These calculated values have been blurred a little, so none is exact.

The metastable transition level below conduction band (+4/+3) obtained with approximate hybrid DFT (HSE06) for the nitrogen–copper complex ($\mathrm{N_{O}}$–$\mathrm{Cu_{i}}$) in monoclinic HfO$_{2}$ is 4.21 eV.
In approximate HSE06 with spin–orbit coupling, the hole barrier from the first layer into the second associated with an In$_{0.5625}$Ga$_{0.4375}$As$_{0.9375}$Sb$_{0.0625}$/AlSb$_{0.5}$As$_{0.5}$ heterostructure, strained to InP (001) is -0.01 eV.
The approximate hybrid DFT (HSE06) metastable transition level below conduction band (+2/+1) for the antimony–hydrogen complex ($\mathrm{Sb_{Si}}$–$\mathrm{H_{i}}$) in Si-I is about 0.4 eV.
In the approximate DFT (r2SCAN) description of the Ge-for-Al or Ge-for-Ga substitution at the heterointerface of Al$_{0.5}$Ga$_{0.5}$As on (001)-oriented GaAs (1.56·10¹⁴ at./cm²), the segregation energy (from the interior of GaAs) is -0.09 eV.
[approximate hybrid DFT (HSE06)] The binding energy (positive if they attract) (Fermi level at the conduction band's bottom) for the calcium–germanium complex ($\mathrm{Ca_{Al}}$–$\mathrm{Ge_{Al}}$) in wurtzite AlN is -0.19 eV.
We report the approximate DFT (r2SCAN) lowest energy found relative to the nearest pair (charge +2, 4.76 Å apart) for the antimony–antimony complex ($\mathrm{Sb_{Sn}}$–$\mathrm{Sb_{Sn}}$) in cassiterite (SnO$_{2}$) as -0.1 eV.
The hole barrier obtained with approximate r²SCAN with HSE06 band edges for a CaSi$_{2}$/AlN(000$\bar{1}$) stack (remark: this method failed its lab check) is about 3.53 eV.
